Ag in Fm-3m, dilute Si solute
functional: ML-r2SCAN
solution energy referenced to the solute's elemental chemical potential: 0.88 eV

glassy Ta–Al–Nb–O (25.9 at.% Ta, 1.7 at.% Al, 1.5 at.% Nb and 70.9 at.% O)
functional: ML-r2SCAN with HSE06's shift
remark: a learned potential made the glass; this method failed a lab check
estimated Tauc gap energy ET: 4.62 eV

BeSnAs2 in I-42d, aluminum replacing beryllium
functional: ML-HSE06
remark: further charges may be stable
charge-state transition level (+/0) referenced to the VBM: 1.31 eV

ScHf2N3(013) surface in Immm
functional: ML-r2SCAN
surface energy per unit area: 1.90 J m⁻²

CoGa3/ZnS(001) interface
functional: ML-r2SCAN
interfacial energy γ: 0.80 J m⁻²

RhPb2/GaN(10-10) interface
functional: ML-r2SCAN with HSE06 band edges
remark: this method failed a lab check
n-type Schottky barrier height: 1.40 eV

Mn3Ni(001) surface in Cmcm
functional: an ML model of the study of adsorption in HSE06+D4 (starting from r2SCAN's structures)
H adsorption energy (HSE06+D4): -0.84 eV

ScTi5N2O2(100) surface in C2/m
functional: ML-r2SCAN
surface energy per unit area: 1.73 J m⁻²